double-layer CrSeBr by ML-r2SCAN+rVV10 (remark: this method failed a lab check) -> work of separation W_sep 0.242 J m-2
1L zirconium trisulfide supported on copper (110) by ML-r2SCAN+rVV10 with HSE06 band edges (remark: this method failed a lab check) -> electron Schottky barrier 0.22 eV
TbAsS4 [I41/acd], at 300 K by ML-DFT-r2SCAN -> lattice contribution to thermal conductivity in the isotopically pure limit 1.42 W/(m·K)
As3C6Hf4In3Zr8 [P-6m2] by ML-DFT-r2SCAN -> Drude plasma frequency 2.99 eV
Al3Cu6Mg7Ni6Y2 (21-31) [R3] by ML-RPBE -> E_ads(H) from RPBE -0.59 eV
In3S6Tb2 [P3] by ML-r2SCAN+rVV10 (remark: without LO-TO splitting) -> ω_max(Γ) 337 cm-1
In2SbSe [I41/amd] by ML-r2SCAN+rVV10 -> shear elastic modulus 30.5 GPa
V [Im-3m], dilute Mo solute by ML-DFT-r2SCAN -> heat of solution ΔH_sol from the pure element -0.25 eV
BeO7S2 [P-421m] by ML-r2SCAN+U -> incompressibility 36.5 GPa
InP [F-43m], substitutional Sn impurity at the In site by ML-DFT-HSE06 (remark: further charges may be stable) -> trap level E_t − E_v (+1/0) 1.41 eV
BO3RbSr [P63/mmc] by ML-r2SCAN, quasi-harmonic to first order -> mean linear thermal expansion coefficient at 300 K from r2SCAN 15.0 10⁻⁶/K
crystalline Zr3WC4 electrode on amorphous zirconia by ML-DFT-r2SCAN (remark: a learned potential made the glass; this method failed a lab check) -> effective workfunction Φ_eff 3.96 eV
OsBr2F2 [Cmmm] by ML-r2SCAN+rVV10 -> estimated energy gap 1.07 eV
Sn0.0625Si0.9375/zinc selenide heterostructure (substrate: Si(110)) by ML-HSE06 + spin-orbit coupling (remark: this method failed a lab check) -> ΔE_c (second layer relative to the first layer) 0.34 eV
GeRh2Ti [Fm-3m], (Ge_Ti + Ti_Ge) defect complex, charge: 0 by ML-DFT-r2SCAN -> antisite pair formation energy (nearby sites) 0.74 eV
44.6Y2O3-20.7Ta2O5-34.7ZrO2 glass (mol%) by ML-DFT-r2SCAN (remark: a learned potential made the glass) -> ε_s 20.7
CaMgBe3Sn3Te8 [Cmmm] by ML-r2SCAN and r2SCAN+rVV10 -> total (electronic + ionic) dielectric constant 50.6
La6H2Pb3O13 [P21/c] by ML-DFT-HSE06 -> electronic dielectric constant 4.52
crystalline aluminum electrode on amorphous zirconia, with 7 O/nm² at the interface by ML-DFT-r2SCAN (remark: a learned potential made the glass; this method failed a lab check) -> effective workfunction Φ_eff 3.48 eV
Hf2Ni/In2AsP (110) interface by ML-DFT-r2SCAN -> interface energy -0.33 J m-2
In0.75Ga0.25As0.5P0.5/InSb0.5P0.5 heterostructure (substrate: In0.625Al0.375As0.4375P0.5625(001)) by ML-HSE06 + spin-orbit coupling (remark: this method failed a lab check) -> ΔE_v (first layer relative to the second layer) -0.74 eV
Cu2CdSiSe2S2 [C2], Ga on Si's site by ML-r2SCAN with HSE06 band edges (remark: further charges may be stable) -> trap level E_t − E_v (0/-1) 0.10 eV
Li4Ca6Zn3Pd2S13 [P-3m1] by ML-DFT-r2SCAN -> valence-band hole effective mass 1.57 m_0
Pbcn V2C(111) on P-6m2 WC(10-10), fit 3 by ML-r2SCAN+rVV10 (remark: this method failed a lab check) -> W_sep 5.08 J m-2
HfNi2Si2 on CdZnTe2(110) by ML-DFT-r2SCAN -> interface energy 1.20 J m-2
Li2Ta2In3Ga [I-4] by ML-DFT-r2SCAN -> estimated energy gap 0.00 eV
amorphous SiO2/HfO2 stack with an oxide layer whose cations are 50% scandium and 50% phosphorus by ML-DFT-r2SCAN (remark: a learned potential made the glass; this method failed a lab check; the HfO2 is largely crystalline) -> threshold voltage shift -0.272 V
MgSr3Te4 [Cmmm] by ML-DFT-r2SCAN -> enthalpy of formation -1.71 eV/atom
GaSb/In0.6875Al0.3125As on In0.625Al0.375As(001) by ML-HSE06 + spin-orbit coupling (remark: this method failed a lab check) -> ΔE_v (first layer relative to the second layer) 0.94 eV
Hf0.79Lu0.11B0.1O0.758N0.758 glass by ML-r2SCAN+rVV10 (remark: a learned potential made the glass) -> density (d) 9.53 g/cm³
Al3FeO6 [Cmc21], O vacancy by an ML model of the study of a defect (r2SCAN, against HSE06's band edges) (remark: further charges may be stable) -> E_form (mid-gap Fermi level, growth conditions favoring the defect) 1.70 eV
Ca3HfN6Zr2 [C2/m], substitutional Nb impurity at the Hf site by ML-DFT-HSE06 (remark: further charges may be stable) -> trap level E_t − E_v (+1/0) 1.43 eV